Surrogate-model predictions for possibly hypothetical materials (not calculations).

Compound  Method  Remark  Result
monolayer ZrNCl on AuIn2(111)  ML-r2SCAN+rVV10  -  energy per unit area to separate the interface into unrelaxed slabs 0.29 J/m²
CuPN2(100) [I-42d] covered by ZrNi3(0001) [P63/mmc]  ML-r2SCAN+rVV10  this method failed a lab check  interface separation energy 3.32 J/m²